| Formula | Symmetry | System | Method | Remark | Result |
|---|---|---|---|---|---|
| Au | Fm-3m | dilute Cu solute | ML-r²SCAN | - | solution energy relative to the elemental solute 0.02 eV |
| amorphous In71Sb16Al7Ni6 oxide | - | - | ML-r2SCAN+rVV10 | a learned potential made the glass | formation energy per atom (E_form) -1.86 eV atom⁻¹ |